1. KRbPtI6 (I-43m, #217): ML-r²SCAN+rVV10 zero point energy 15.1 meV/atom
2. Ba2HClF2 (P4mm, #99): ML-r²SCAN+rVV10 zero point energy 48.2 meV/atom